Surrogate-model predictions for known or invented materials (not simulated directly)

ML-r²SCAN+rVV10 with HSE06 band edges run on Fm-3m KCl(100) deposited on P6_3/mmc InGaO3(10-12) finished: valence-band offset (KCl minus InGaO3) = 0.2 eV